# Approximate values from a learned model for materials that may not exist (not simulated directly)

Ti12Mn3V9Si8 (space group P3m1) by ML-DFT (r2SCAN) -> Drude plasma energy ħΩ_p 1.64 eV
junction between In0.125Al0.5Ga0.375Sb and In0.8125Al0.1875As0.75Sb0.25, pseudomorphic on InAs(001) by ML-HSE06 + SOC (remark: this method failed a lab check) -> hole barrier from the first layer into the second layer 0.32 eV